Machine-learning estimates, not calculations

crystal & theory & remark & work of separation [J/m2] \\
\hline
Pnma Ir3Si4(100) on P4/nmm CaHBr(001) & surrogate r2SCAN+rVV10 & this method failed a lab check: work of separation & 0.29 \\
Sc (0001)/N-terminated antiperovskite-type Ti$_3$AlN (001) & surrogate r2SCAN+rVV10 & this method has passed no lab check, and failed one on pairs that react & 3.11 \\
P63/mmc Mo2GaC(0001) on I-42d CaGeN2(101) & surrogate r2SCAN+rVV10 & this method failed a lab check: work of separation & 2.82 \\
monoclinic Ni$_3$Sn$_4$ (001)/cubic SrS (100) stack & surrogate r2SCAN+rVV10 & this method failed a lab check: work of separation & 0.68 \\